These calculated values have been blurred a little, so none is exact

{"formula": "wurtzite AlN", "case": "Ge on the Al sublattice in the first coordination shell of substitutional Mg on the Al site", "xc": "approximate HSE06", "transition level above valence band (0/-2) [eV]": 5.52}